Surrogate-model predictions

surrogate r2SCAN predicts that Ar on interstitial sites in the 0 charge state in HfZrO4 [Pc] (ordered ferroelectric) has a migration energy of 1.44 eV.
ML-r2SCAN gives Mo in interstitial configuration, q = +1 in GaP (zinc-blende) a migration energy of 1.1 eV.